According to ML-HSE, the (001) facet of orthorhombic NaZn2BS4 [Pmn2_1, no. 31] (from the bulk band edges) has an ionization potential of 6.3 eV. According to ML-HSE, the (100) facet of monoclinic sodium strontium orthoborate [P2_1/c, no. 14] (from the bulk band edges) has an ionization potential of 6.3 eV. At the ML-HSE level, the (010) facet of triclinic copper gold fluoride CuAu2F8 [P-1, no. 2] (from the bulk band edges) shows an ionization potential of 9.9 eV. At the ML-r²SCAN+U level, the (100) facet of orthorhombic AuGaSiO5 [Aem2, no. 39] (from the bulk band edges) shows an ionization potential of 7.7 eV. According to ML-HSE, the (001) facet of tetragonal lithium tantalum tungsten selenide LiTaWSe6 [P-42_1m, no. 113] (from the bulk band edges) has an ionization potential of 5.8 eV. According to ML-r²SCAN, the (110) facet of orthorhombic KZnPO4·H2O [Pmn2_1, no. 31] (from the bulk band edges) has an ionization potential of 6.4 eV. According to ML-r²SCAN, the (102) facet of monoclinic CaGe2VO7 [C2, no. 5] (from the bulk band edges) has an ionization potential of 6.2 eV. According to ML-r²SCAN+rVV10, the (201) facet of cubic beryllium sulfide BeS2 [Pa-3, no. 205] (from the bulk band edges) has an ionization potential of 5.9 eV. At the ML-HSE level, the (110) surface of Nd3CuO6 [P2/m] (from the bulk band edges) (remark: 4f levels left out) shows an ionization potential of 6.6 eV. At the ML-HSE level, the (100) facet of triclinic thorium zirconium oxide ThZr7O16 [P-1, no. 2] (from the bulk band edges) shows an ionization potential of 6.8 eV. According to ML-HSE, the (110) surface of Na2ZnSiTe4 [Pmn21] (from the bulk band edges) has an ionization potential of 4.6 eV. At the ML-r²SCAN level, the (11-3) surface of Pt2Ga2O7 [C2/m] (from the bulk band edges) shows an ionization potential of 7.0 eV.